Formula, Method, Remark, n-type SBH [eV]
"MoAl5 on Si(001), with segregated Au", ML-r2SCAN with HSE06 band edges, this method failed a lab check, 0.53
ScIn₃/cadmium selenide (0001) interface, ML-r2SCAN with HSE06 band edges, this method failed a lab check, -0.49
WRh₃/aluminum antimonide (110) interface, ML-r2SCAN with HSE06 band edges, this method failed a lab check, 1.01
PtSn₄/silicon(111) interface, ML-r2SCAN with HSE06 band edges, this method failed a lab check, 0.70